Estimated by a model fitted to DFT

tetragonal Hf$_2$Si(211) deposited on orthorhombic PdSi(101) was studied in ML-predicted r²SCAN+rVV10, where its ideal work of separation (W$_{sep}$) equals 3.18 J/m².
Pm-3m MgPd(100) on Cmcm Nb2B3(111) was studied in ML-predicted r²SCAN+rVV10, where its ideal work of separation (W$_{sep}$) equals 3.28 J/m².
Within ML-predicted r²SCAN+rVV10, rhombohedral RbDyO$_2$(10$\bar{1}$4) deposited on cubic SnTe(111) is found to have an ideal work of separation (W$_{sep}$) of 0.53 J/m².
Within ML-predicted r²SCAN+rVV10, bcc Ta(100) deposited on orthorhombic Pt$_3$Ge$_2$(101) is found to have an ideal work of separation (W$_{sep}$) of 4.44 J/m².
hexagonal LaCu$_2$(10$\bar{1}$1) deposited on half-Heusler VFeSb(110) was studied in ML-predicted r²SCAN+rVV10 (remark: this method failed a lab check: work of separation), where its ideal work of separation (W$_{sep}$) equals 2.58 J/m².
Within ML-predicted r²SCAN+rVV10, tetragonal ZrAl$_3$(001) deposited on fcc Al(110) is found to have an ideal work of separation (W$_{sep}$) of 2.15 J/m².
Within ML-predicted r²SCAN+rVV10, orthorhombic Y$_3$Ge$_5$(001) deposited on α-Ti$_3$SiC$_2$(0001) is found to have an ideal work of separation (W$_{sep}$) of 3.43 J/m².
fcc Pd(100) deposited on hexagonal ScB$_2$(10$\bar{1}$1) was studied in ML-predicted r²SCAN+rVV10, where its ideal work of separation (W$_{sep}$) equals 4.01 J/m².
Within ML-predicted r²SCAN+rVV10, hexagonal LiPd(10$\bar{1}$0) deposited on rhombohedral PdCoO$_2$(01$\bar{1}$2) is found to have an ideal work of separation (W$_{sep}$) of 2.4 J/m².
Within ML-predicted r²SCAN+rVV10, hexagonal CuS(0001) deposited on cubic Li$_2$AgSb(110) (remark: this method failed a lab check: work of separation) is found to have an ideal work of separation (W$_{sep}$) of 1.15 J/m².
trigonal Ni$_2$In$_3$(10$\bar{1}$0) deposited on 413 MAX phase AlTi$_4$N$_3$(0001) was studied in ML-predicted r²SCAN+rVV10, where its ideal work of separation (W$_{sep}$) equals 4.04 J/m².
Within ML-predicted r²SCAN+rVV10, trigonal SiO$_2$(01$\bar{1}$1) deposited on trigonal TiS$_2$(0001) is found to have an ideal work of separation (W$_{sep}$) of 0.65 J/m².
Within ML-predicted r²SCAN+rVV10, orthorhombic Zr$_2$Se(100) deposited on CrB-type TaB(010) is found to have an ideal work of separation (W$_{sep}$) of 3.19 J/m².
Within ML-predicted r²SCAN+rVV10, orthorhombic CuTe(001) deposited on orthorhombic InSbS$_3$(001) (remark: this method failed a lab check: work of separation) is found to have an ideal work of separation (W$_{sep}$) of 0.27 J/m².
Within ML-predicted r²SCAN+rVV10, L12 NbRh$_3$(111) deposited on cubic Cu$_3$Au(111) is found to have an ideal work of separation (W$_{sep}$) of 4.17 J/m².
Within ML-predicted r²SCAN+rVV10, tetragonal Bi$_2$O$_2$Se(112) deposited on cubic BP(111)B is found to have an ideal work of separation (W$_{sep}$) of 1.5 J/m².
orthorhombic TiGe$_2$(010) deposited on hexagonal ZrNi$_3$(10$\bar{1}$0) was studied in ML-predicted r²SCAN+rVV10, where its ideal work of separation (W$_{sep}$) equals 3.47 J/m².
body-centered tetragonal In(001) deposited on cubic FeRh(100) was studied in ML-predicted r²SCAN+rVV10, where its ideal work of separation (W$_{sep}$) equals 2.7 J/m².
the Pb(001)–wolframite-type InTaO$_4$($\bar{1}$11) interface was studied in ML-predicted r²SCAN+rVV10 (remark: this method failed a lab check: a work of adhesion's change between two substrates), where its separation work equals 0.48 J/m².
Within ML-predicted r²SCAN+rVV10, P-6m2 WC(11-20) on P-3m1 Sc2C(0001) is found to have an ideal work of separation (W$_{sep}$) of 3.66 J/m².
fcc Ag(111) deposited on orthorhombic Pd$_3$S(001) was studied in ML-predicted r²SCAN+rVV10, where its ideal work of separation (W$_{sep}$) equals 2.07 J/m².
Within ML-predicted r²SCAN+rVV10, pyrite-type PdAs$_2$(100) deposited on fluorite-type HgF$_2$(100) (remark: this method failed a lab check: work of separation) is found to have an ideal work of separation (W$_{sep}$) of 1.61 J/m².
Within ML-predicted r²SCAN+rVV10, tetragonal MgF$_2$(100) deposited on orthorhombic Ca$_2$Si(001) is found to have an ideal work of separation (W$_{sep}$) of 0.77 J/m².
Within ML-predicted r²SCAN+rVV10, tetragonal Nb$_5$Ge$_3$(101) deposited on hexagonal BaAg$_5$(0001) is found to have an ideal work of separation (W$_{sep}$) of 2.19 J/m².